Estimated by a model fitted to DFT

| formula | functional | remark | work of separation [J/m²] |
|---|---|---|---|
| cubic MgTe₂(100) deposited on tetragonal Ba₂HfS₄(001) | estimated r2SCAN+rVV10 | - | 0.56 |
| cubic ZnRh₂O₄(100) deposited on tetragonal ZnAl₂Te₄(100) | estimated r2SCAN+rVV10 | - | 1.68 |
| Fm-3m Al(100) on Pm-3m NiAl(111) | estimated r2SCAN+rVV10 | - | 3.46 |
| Fm-3m Ni(111) on Pa-3 RuSe2(100) | estimated r2SCAN+rVV10 | this method failed a lab check: work of separation | 2.39 |
| P63/mmc Mg(10-11) on P63/mmc CuS(0001) | estimated r2SCAN+rVV10 | - | 1.76 |
| rhombohedral Ti₅Al₂C₃(0001) deposited on orthorhombic RuB₂(100) | estimated r2SCAN+rVV10 | - | 4.74 |
| orthorhombic SrCaGe(100) deposited on rhombohedral Th₃N₄(0001) | estimated r2SCAN+rVV10 | - | 0.75 |
| cubic TmTl(111) deposited on cubic Cu₃Au(100) | estimated r2SCAN+rVV10 | - | 2.6 |
| Cmcm CaAg(001) on Pnma LaInO3(100) | estimated r2SCAN+rVV10 | this method failed a lab check: work of separation | 1.72 |
| hexagonal Pt₂Si₃(0001) deposited on cubic MgAu(111) | estimated r2SCAN+rVV10 | - | 2.06 |
| cubic ScPt₃(110) deposited on tetragonal La₂BiO₂(103) | estimated r2SCAN+rVV10 | - | 2.23 |
| hexagonal NbB₂(101̄1) deposited on orthorhombic Y₃Ge₄(001) | estimated r2SCAN+rVV10 | - | 2.1 |
| cubic Cu(111) deposited on cubic HfMo₂(100) | estimated r2SCAN+rVV10 | - | 3.6 |
| tetragonal Ta₂Ni(110) deposited on trigonal PtSe₂(0001) | estimated r2SCAN+rVV10 | - | 2.54 |
| cubic HfMo₂(110) deposited on tetragonal CoPt(101) | estimated r2SCAN+rVV10 | - | 4.43 |
| cubic TiRe(100) deposited on monoclinic CuAl(001) | estimated r2SCAN+rVV10 | - | 4.11 |
| cubic YMg(100) deposited on tetragonal InGaP₂(100) [zincblende (110)] | estimated r2SCAN+rVV10 | this method failed a lab check: work of separation | 2.35 |
| tetragonal GeO₂(100) deposited on cubic SnTe(100) | estimated r2SCAN+rVV10 | - | 0.55 |
| Li₃PO₄(010) (lithiophosphate structure)–Au(001) interface | estimated r2SCAN+rVV10 | this method failed a lab check: a work of adhesion's change between two substrates | 0.59 |
| Fd-3m YRh2(100) on Cmcm VB(010) | estimated r2SCAN+rVV10 | - | 4.4 |
| triclinic Nb₂Se₉(001) deposited on cubic BaSnO₃(100) | estimated r2SCAN+rVV10 | - | 0.33 |
| cubic PdGa(110) deposited on rhombohedral GaF₃(101̄4) | estimated r2SCAN+rVV10 | this method failed a lab check: work of separation | 0.94 |
| hexagonal WC(112̄0) deposited on cubic Rh(100) | estimated r2SCAN+rVV10 | - | 5.15 |
| tetragonal Ta₂Ni(211) deposited on rhombohedral YOF(0001) | estimated r2SCAN+rVV10 | this method failed a lab check: work of separation | 0.9 |